Machine-learning estimates, not calculations

Formula	Symmetry	Case	Method	Remark	Result
ferroelectric orthorhombic HfO$_2$	-	pair made of O-site Te and Hf-site Fe	ML-predicted HSE	-	binding energy (positive if they attract) (Fe_Hf(0) + Te_O(+4) → Fe_Hf–Te_O(+4)) 1.97 eV
HfSiO4	I41/amd	Ga on Si's site next to Ti on Hf's site	surrogate HSE	shallow levels aren't counted	transition level below conduction band (+1/0) 6.93 eV
wurtzite AlN	P63mc	Zn on Al's site next to interstitial Co	ML-estimated HSE	-	binding energy (positive if they attract) (between neutral defects) 4.59 eV
anatase (O$_2$Ti)	-	pair made of Ti-site Zn and O-site N	ML-predicted HSE	-	binding energy (positive if they attract) (N_O(+5) + Zn_Ti(-2) → N_O–Zn_Ti(+3)) 2.01 eV
4H-CSi	-	pair made of a C monovacancy and C-site Ag	estimated HSE	-	binding energy (positive if they attract) (Ag_C(+1) + v_C(+2) → Ag_C–v_C(+3)) 1.7 eV
Si	-	pair made of C at a substitutional site and Ag at a substitutional site	ML-HSE	-	binding energy (positive if they attract) (Ag_Si(+1) + C_Si(0) → Ag_Si–C_Si(+1)) 0.72 eV
zinc-blende ZnSe	F-43m	Ga on Zn's site next to Ge on Zn's site	estimated HSE	-	binding energy (positive if they attract) (Ga_Zn(+1) + Ge_Zn(+2) → Ga_Zn–Ge_Zn(+3)) -0.57 eV
wurtzite ZnO	P63mc	C on O's site next to In on Zn's site	ML-predicted HSE	shallow levels aren't counted	transition level above valence band (+1/0) 1.28 eV
SiO2	P3221	Ga migration by the interstitial mechanism, α-quartz, charge +1	ML-estimated r²SCAN	-	migration barrier 0.24 eV
m-O$_2$Zr	-	pair made of interstitial Cl and Zr-site Ge	surrogate HSE	-	binding energy (positive if they attract) (Ge_Zr(+1) + Cl_i(+1) → Ge_Zr–Cl_i(+2)) 0.66 eV
InP	-	Ru interstitial migration, q = +2	estimated HSE	-	migration barrier 1.48 eV
2H-Se$_2$W	P6$_3$/mmc	pair made of interstitial N and Se-site Si	ML-predicted HSE	shallow levels aren't counted	transition level above valence band (+1/0) 0.53 eV
GaSb	-	pair made of Ga-site Be and Sb-site As	ML-HSE	-	binding energy (positive if they attract) (Fermi level at the conduction band's bottom) -0.03 eV
cubic C	Fd$\bar{3}$m	pair made of interstitial Na and interstitial C	ML-HSE	-	binding energy (positive if they attract) (between neutral defects) 4.29 eV
cubic BN	F$\bar{4}$3m	pair made of B-site Ti and B-site Ba	surrogate HSE	shallow levels aren't counted	transition level below conduction band (0/-1) 1.21 eV
zinc-blende CdTe	F-43m	Ge on Cd's site next to interstitial N	ML-HSE	-	binding energy (positive if they attract) (Ge_Cd(0) + N_i(-1) → Ge_Cd–N_i(-1)) 0.5 eV